Estimates from a network trained on simulations for materials that may not exist.

With ML-r²SCAN shifted to the HSE06 gap, we obtain for Na3As14S7 (I41/acd) an ideal solar cell efficiency η (thickness L = 0.5 μm, direct absorption) of 17.6 %.
With ML-r²SCAN shifted to the HSE06 gap + SOC, we obtain for monoclinic NiTeF6 (C2/m) an ideal solar cell efficiency η (thickness L = 0.5 μm, direct absorption) of 0.1 %.
Calculations on tetragonal Rb3BN2 (P42/mnm) with ML-r²SCAN shifted to the HSE06 gap yield an ideal solar cell efficiency η (thickness L = 0.5 μm, direct absorption) of 2.3 %.
With ML-r²SCAN+rVV10 shifted to the HSE06 gap, we obtain for orthorhombic SrBa2As2 (Cmc21) an ideal solar cell efficiency η (thickness L = 0.5 μm, direct absorption) of 23.7 %.
Calculations on monoclinic HoRbBr4 (C2/c) with ML-r²SCAN+rVV10 shifted to the HSE06 gap yield an ideal solar cell efficiency η (thickness L = 0.5 μm, direct absorption) of 0.0 %.
Calculations on monoclinic Cd2Te3I2Br2 (P21/m) with ML-r²SCAN shifted to the HSE06 gap yield an ideal solar cell efficiency η (thickness L = 0.5 μm, direct absorption) of 18.1 %.
With ML-r²SCAN shifted to the HSE06 gap, we obtain for tetragonal SmCsO2 (I4cm) an ideal solar cell efficiency η (thickness L = 0.5 μm, direct absorption) of 0.0 %.
Calculations on triclinic PdTe6Br2 (P-1) with ML-r²SCAN+rVV10 shifted to the HSE06 gap yield an ideal solar cell efficiency η (thickness L = 0.5 μm, direct absorption) of 23.4 %.
With ML-r²SCAN+rVV10 shifted to the HSE06 gap, we obtain for Rb3GaO3 (P21/c) an ideal solar cell efficiency η (thickness L = 0.5 μm, direct absorption) of 0.0 %.
Calculations on orthorhombic Bi3KO4Cl2 (Amm2) with ML-r²SCAN shifted to the HSE06 gap yield an ideal solar cell efficiency η (thickness L = 0.5 μm, direct absorption) of 0.1 %.
Calculations on trigonal Li2NpP2O8 (P-3) with ML-r²SCAN+U shifted to the HSE06 gap yield an ideal solar cell efficiency η (thickness L = 0.5 μm, direct absorption) of 0.3 %.
Calculations on monoclinic LiNa2GeO4 (P2/m) with ML-r²SCAN shifted to the HSE06 gap yield an ideal solar cell efficiency η (thickness L = 0.5 μm, direct absorption) of 4.3 %.
Calculations on orthorhombic Na2FrBSe3 (Pmmn) with ML-r²SCAN+rVV10 shifted to the HSE06 gap yield an ideal solar cell efficiency η (thickness L = 0.5 μm, direct absorption) of 1.8 %.
Calculations on Fr2KAlZnF8 (Fm-3m) with ML-r²SCAN shifted to the HSE06 gap + SOC yield an ideal solar cell efficiency η (thickness L = 0.5 μm, direct absorption) of 0.1 %.
Calculations on K3Mn2SnF9 (P-3m1) with ML-r²SCAN shifted to the HSE06 gap yield an ideal solar cell efficiency η (thickness L = 0.5 μm, direct absorption) of 0.0 %.
With ML-r²SCAN shifted to the HSE06 gap, we obtain for CdMgO2 (P21/m) an ideal solar cell efficiency η (thickness L = 0.5 μm, direct absorption) of 5.1 %.
With ML-r²SCAN shifted to the HSE06 gap, we obtain for cubic Y2SrS4 (Fd-3m) an ideal solar cell efficiency η (thickness L = 0.5 μm, direct absorption) of 0.4 %.
Calculations on rhombohedral nickel orthotellurate (R3) with ML-r²SCAN shifted to the HSE06 gap yield an ideal solar cell efficiency η (thickness L = 0.5 μm, direct absorption) of 0.3 %.
Calculations on tetragonal Ti2Mg2BaO7 (I4/mmm) with ML-r²SCAN shifted to the HSE06 gap yield an ideal solar cell efficiency η (thickness L = 0.5 μm, direct absorption) of 0.0 %.
With ML-r²SCAN+U+rVV10 shifted to the HSE06 gap, we obtain for Na3Co(CO3)2Cl (Fd-3) an ideal solar cell efficiency η (thickness L = 0.5 μm, direct absorption) of 0.0 %.
With ML-r²SCAN+U+rVV10 shifted to the HSE06 gap, we obtain for Rb3Tl2Fe2CuBr13 (C2/c) an ideal solar cell efficiency η (thickness L = 0.5 μm, direct absorption) of 25.8 %.
With ML-r²SCAN+rVV10 shifted to the HSE06 gap, we obtain for monoclinic U2PaRb2Se6 (C2/m) an ideal solar cell efficiency η (thickness L = 0.5 μm, direct absorption) of 26.3 %.
Calculations on hexagonal cesium telluride (P63/mmc) with ML-r²SCAN+rVV10 shifted to the HSE06 gap yield an ideal solar cell efficiency η (thickness L = 0.5 μm, direct absorption) of 5.0 %.
Calculations on monoclinic Ba6S4O12Br4 (C2/m) with ML-r²SCAN shifted to the HSE06 gap yield an ideal solar cell efficiency η (thickness L = 0.5 μm, direct absorption) of 0.0 %.